* Co4CuC4 (R3m, no. 160): ML-r²SCAN interband ε2 (0.5 eV) 35
* Zr2PdGe2 (P4/mbm, no. 127): ML-r²SCAN interband ε2 (0.5 eV) 39
* YPdAl5 (P4/mmm, no. 123): ML-r²SCAN interband ε2 (0.5 eV) 23
* Al5NiS (P4/mmm, no. 123): ML-r²SCAN interband ε2 (0.5 eV) 43
* Mg3Ti3Cu4Ru8Rh3 (Imm2, no. 44): ML-r²SCAN interband ε2 (0.5 eV) 76
* Y8PtSe3S4 (R-3m, no. 166): ML-r²SCAN interband ε2 (0.5 eV) 57
* BaRu4Si3 (P4/mmm, no. 123): ML-r²SCAN interband ε2 (0.5 eV) 49
* Ti28MnCr7SnRh27 (P4/nmm, no. 129): ML-r²SCAN interband ε2 (0.5 eV) 71
* Ti4Nb2VCo3Rh (P-3, no. 147): ML-r²SCAN interband ε2 (0.5 eV) 82
* CaScPb4Al2 (R-3m, no. 166): ML-r²SCAN interband ε2 (0.5 eV) 75
* CoNi2Bi6 (P-31m, no. 162): ML-r2SCAN+rVV10 interband ε2 (0.5 eV) 64
* MgZr2NiRh2Al3 (Amm2, no. 38): ML-r²SCAN interband ε2 (0.5 eV) 72
* Au3As (Pm-3n, no. 223): ML-r²SCAN interband ε2 (0.5 eV) 45
* Nb8Ni2GeSb4 (I-42m): ML-r²SCAN interband ε2 (0.5 eV) 62
* SrTi8Al4 (I4/mmm, no. 139): ML-r²SCAN interband ε2 (0.5 eV) 56
* Ba10Ga2B3Ru7Au8 (P1, no. 1): ML-r²SCAN interband ε2 (0.5 eV) 41
* CuIr6Mg2 (P-62m, no. 189): ML-r²SCAN interband ε2 (0.5 eV) 81
* VMnAgCu (F-43m, no. 216): ML-r²SCAN interband ε2 (0.5 eV) 51
* ordered MgAl2.5Ga0.5 (Pbam, no. 55): ML-r²SCAN interband ε2 (0.5 eV) 174
* Sc2Tl (I4/mcm, no. 140): ML-r²SCAN interband ε2 (0.5 eV) 40
* MgNiPt3 (Pnma): ML-r²SCAN interband ε2 (0.5 eV) 97
* YTa2CuCl (I4mm): ML-r²SCAN interband ε2 (0.5 eV) 32
* V4Cr2Mn3 (P-3m1, no. 164): ML-r²SCAN interband ε2 (0.5 eV) 63
* PrOs2Ag2 (I4/mmm, no. 139): ML-r²SCAN interband ε2 (0.5 eV) 35
* RhGa2 (Fm-3m): ML-r²SCAN interband ε2 (0.5 eV) 44
* SbGa2 (Pnnm, no. 58): ML-r²SCAN interband ε2 (0.5 eV) 33
* Sr2Ni4SnSb3 (P-4m2, no. 115): ML-r²SCAN interband ε2 (0.5 eV) 55
* CaLa4Mg (Cm, no. 8): ML-r²SCAN interband ε2 (0.5 eV) 89
* Th5O (P4/mmm, no. 123): ML-r²SCAN interband ε2 (0.5 eV) 110
* La5WS4 (I4/m, no. 87): ML-r2SCAN+rVV10 interband ε2 (0.5 eV) 41
* Cu4Zn7 (C2/m, no. 12): ML-r²SCAN interband ε2 (0.5 eV) 55
* Sr2SnBi4 (I4/mmm, no. 139): ML-r2SCAN+rVV10 interband ε2 (0.5 eV) 79